Machine-learning estimates, not calculations

ML-r2SCAN+rVV10 run on orthorhombic Ag2BaSnS4 (100) on rhombohedral RbLaO2 (10-14) finished: work of separation = 0.48 J/m²
ML-r2SCAN+rVV10 run on P6422 TaSi2(10-10) on Fm-3m Ag(100) finished: work of separation = 2.2 J/m²
ML-r2SCAN+rVV10 run on cubic YH2 (111) on rock-salt LiI (111) (remark: this method failed a lab check: work of separation) finished: work of separation = 0.34 J/m²
ML-r2SCAN+rVV10 run on P63/mmc GaSe(0001) on R-3m CuRhO2(10-14) finished: work of separation = 0.3 J/m²
ML-r2SCAN+rVV10 run on fcc Cu (100) on D022 NbGa3 (112) finished: work of separation = 2.98 J/m²
ML-r2SCAN+rVV10 run on cubic TmAu (111) on hexagonal Sr (0001) finished: work of separation = 1.69 J/m²
ML-r2SCAN+rVV10 run on tetragonal TiAl (101) on trigonal IrGe4 (10-10) finished: work of separation = 2.93 J/m²
ML-r2SCAN+rVV10 run on hexagonal Mg (10-11) on bcc Ta (100) finished: work of separation = 2.4 J/m²